Estimates for ideal, clean interfaces

HfSi2(010) deposited on SrWO4(112) by ML-estimated r2SCAN+rVV10 (remark: this method failed a lab check: work of separation) → work per unit area to separate the interface into two free surfaces 1.58 J/m^2
orthorhombic CsPbBr3(010) deposited on PbClF(001) by ML-estimated r2SCAN+rVV10 → work per unit area to separate the interface into two free surfaces 0.32 J/m^2
β-W(100) deposited on TiSi2(010) (Cmcm) by ML-estimated r2SCAN+rVV10 → work per unit area to separate the interface into two free surfaces 5.64 J/m^2
Pb(111) on TeO2(101) (paratellurite structure) by ML-estimated r2SCAN+rVV10 (remark: this method failed a lab check: a work of adhesion's change between two substrates) → reversible work per unit area to separate the interface into two free surfaces 0.36 J/m^2
La(111) on TiSi(110) (FeB structure) by ML-estimated r2SCAN+rVV10 (remark: this method has passed no lab check, and failed one on pairs that react) → reversible work per unit area to separate the interface into two free surfaces 2.38 J/m^2
Al(001) on Sr2TiO4(001) (K2NiF4 structure) by ML-estimated r2SCAN+rVV10 (remark: this method failed a lab check: a work of adhesion's change between two substrates) → reversible work per unit area to separate the interface into two free surfaces 1.03 J/m^2
YB2(10-11) deposited on PtSi(100) by ML-estimated r2SCAN+rVV10 → work per unit area to separate the interface into two free surfaces 2.98 J/m^2
P4/nmm Bi2OS2(001) on P63/mmc WS2(0001) by ML-estimated r2SCAN+rVV10 → work per unit area to separate the interface into two free surfaces 0.36 J/m^2
P63/mmc MoTe2(0001) on R-3m RbLuSe2(10-14) by ML-estimated r2SCAN+rVV10 → work per unit area to separate the interface into two free surfaces 0.34 J/m^2
Ru(10-10) deposited on Sr2PdO3(001) by ML-estimated r2SCAN+rVV10 (remark: this method failed a lab check: work of separation) → work per unit area to separate the interface into two free surfaces 1.32 J/m^2
ZnAl2Te4(100) deposited on CuCl(100) by ML-estimated r2SCAN+rVV10 → work per unit area to separate the interface into two free surfaces 1.01 J/m^2
Rh(111) on BN(110) (zinc blende structure) by ML-estimated r2SCAN+rVV10 (remark: this method failed its lab check) → reversible work per unit area to separate the interface into two free surfaces 2.09 J/m^2
BaGeO3(001) deposited on BaMg2As2(10-11) by ML-estimated r2SCAN+rVV10 → work per unit area to separate the interface into two free surfaces 0.62 J/m^2
Fd-3m LaMg2(110) on Pnma SrGd2O4(001) by ML-estimated r2SCAN+rVV10 (remark: this method failed a lab check: work of separation) → work per unit area to separate the interface into two free surfaces 1.6 J/m^2
P-3m1 CaI2(0001) on P-3m1 Sm2O2S(0001) by ML-estimated r2SCAN+rVV10 → work per unit area to separate the interface into two free surfaces 0.26 J/m^2
Pnma Ni2Si(100) on P3m1 CuScS2(11-20) by ML-estimated r2SCAN+rVV10 (remark: this method failed a lab check: work of separation) → work per unit area to separate the interface into two free surfaces 1.67 J/m^2